amorphous Ga19Sb10Se57Te14 by ML-r2SCAN+D3 (remark: a learned potential made the glass) -> form. energy -0.3 eV atom⁻¹
glassy Sb22Te13Se33S32 (at.%) by ML-r2SCAN+D3 (remark: a learned potential made the glass) -> form. energy 0.0 eV atom⁻¹
amorphous Si48Y32Sr20 oxynitride with 18% N by ML-DFT-r2SCAN (remark: a learned potential made the glass) -> form. energy -3.0 eV atom⁻¹
amorphous As73Ta27 oxide by ML-DFT-r2SCAN (remark: a learned potential made the glass) -> form. energy -2.2 eV atom⁻¹
amorphous Si59Ti41 oxide by ML-DFT-r2SCAN (remark: a learned potential made the glass) -> form. energy -2.9 eV atom⁻¹
glassy SiO2–Ta2O5–Al2O3 (58.2 mol% SiO2, 28.4 mol% Ta2O5, 13.5 mol% Al2O3) by ML-DFT-r2SCAN (remark: a learned potential made the glass) -> form. energy -3.0 eV atom⁻¹
glassy SiO2–Y2O3–La2O3 (71.8 mol% SiO2, 20.5 mol% Y2O3, 7.7 mol% La2O3) by ML-DFT-r2SCAN (remark: a learned potential made the glass) -> form. energy -3.3 eV atom⁻¹
amorphous Al54Si46 oxynitride with 11% N by ML-DFT-r2SCAN (remark: a learned potential made the glass) -> form. energy -2.8 eV atom⁻¹
amorphous Sb84Zr16 oxide by ML-DFT-r2SCAN (remark: a learned potential made the glass) -> form. energy -2.0 eV atom⁻¹
glassy Si0.5La0.4Sr0.1O1.03N0.44 by ML-DFT-r2SCAN (remark: a learned potential made the glass) -> form. energy -2.7 eV atom⁻¹
amorphous Si44Ta42Y14 oxynitride with 17% N by ML-DFT-r2SCAN (remark: a learned potential made the glass) -> form. energy -2.7 eV atom⁻¹
glassy SiO2–Al2O3–Y2O3–MgO (62.3 mol% SiO2, 23.4 mol% Al2O3, 6.5 mol% Y2O3, 7.8 mol% MgO) by ML-DFT-r2SCAN (remark: a learned potential made the glass) -> form. energy -3.1 eV atom⁻¹